ML-r2SCAN predicts that RaCa₂MgC₂O₈ (P3̄) has a valence-band hole effective mass of 4.2 m_e.
ML-r²SCAN+rVV10 predicts that H36RhC24Se2I6 (Pc) has a valence-band hole effective mass of 5.3 m_e.
ML-r²SCAN+rVV10 gives Cu3(SO3)2F2 (C2/m) a valence-band hole effective mass of 4.4 m_e.
ML-r²SCAN+U gives KCe(CO₃)₂ (C2/c) a valence-band hole effective mass of 45 m_e.
ML-HSE06 with spin-orbit coupling where it matters, averaged at 300 K gives InGaCoSnN₄ (Pmn2₁) (carriers: holes) a ⟨mh*⟩ (HSE06) of 1.95 m_e.
ML-r²SCAN+rVV10 gives LiAl₄Cu₃P₈S₂₄ (P2₁) a valence-band hole effective mass of 3.12 m_e.
ML-r²SCAN+U gives CsCeCr₂O₈ (C2/m) a valence-band hole effective mass of 22.3 m_e.
ML-r²SCAN+rVV10 gives Ca3GaAs3 (Cmce) a valence-band hole effective mass of 0.64 m_e.
ML-r²SCAN+U+rVV10 gives CsCoScH6 (C2) a valence-band hole effective mass of 6.1 m_e.
ML-r2SCAN predicts that Na₂MgGeO₄ (I4̄) has a valence-band hole effective mass of 6.6 m_e.
ML-r²SCAN+rVV10 predicts that La₃InS₆ (R32) has a valence-band hole effective mass of 1.76 m_e.
ML-r²SCAN+rVV10 gives C3H7ClFN (P21/c) a valence-band hole effective mass of 6.3 m_e.
ML-HSE06 with spin-orbit coupling where it matters, averaged at 300 K, over all directions gives Na₄In₃GaS₈ (Fdd2) (carriers: holes) a ⟨mh*⟩ (HSE06) of 1.78 m_e.
ML-r²SCAN+U gives Y₄MgCdMo₂O₁₂ (C2/m) a valence-band hole effective mass of 8.9 m_e.
ML-r²SCAN+rVV10 gives NaLiCdSiSe₄ (Pc) a valence-band hole effective mass of 1.50 m_e.
ML-r²SCAN+U predicts that SrFO₃ (C2/m) has a valence-band hole effective mass of 6.2 m_e.